ML-r2SCAN with HSE06's shift gives melt-quenched amorphous Ti-Si-Ta-O (cation ratio Ti:Si:Ta = 69:19:12) (remark: a learned potential made the glass; this method failed a lab check) an estimated Tauc gap of 4.2 eV. ML-r2SCAN with HSE06's shift gives melt-quenched amorphous Si<sub>0.67</sub>B<sub>0.21</sub>Mg<sub>0.12</sub>O<sub>x</sub>N<sub>y</sub> (N/(N+O) = 0.67) (remark: a learned potential made the glass; this method failed a lab check) an estimated Tauc gap of 4.8 eV. ML-r2SCAN with HSE06's shift gives amorphous Si70Zn17Al13 oxide (remark: a learned potential made the glass; this method failed a lab check) an estimated Tauc gap of 5.3 eV. ML-r2SCAN with HSE06's shift predicts that melt-quenched amorphous germanium-arsenic-antimony-selenium (43 at.% Ge, 18 at.% As, 25 at.% Sb and 14 at.% Se) (remark: a learned potential made the glass; this method failed a lab check) has an estimated Tauc gap of 0.3 eV. ML-r2SCAN with HSE06's shift gives amorphous Ge47Te22Se19S12 (remark: a learned potential made the glass; this method failed a lab check) an estimated Tauc gap of 0.6 eV. ML-r2SCAN with HSE06's shift predicts that amorphous In25Ge13P11Te51 (remark: a learned potential made the glass; this method failed a lab check) has an estimated Tauc gap of 0.6 eV. ML-r2SCAN with HSE06's shift gives amorphous Hf48Y39Al13 oxide (remark: a learned potential made the glass; this method failed a lab check) an estimated Tauc gap of 5.6 eV. ML-r2SCAN with HSE06's shift gives melt-quenched amorphous germanium-silicon-tellurium-sulfur (40 at.% Ge, 14 at.% Si, 37 at.% Te and 9 at.% S) (remark: a learned potential made the glass; this method failed a lab check) an estimated Tauc gap of 0.6 eV.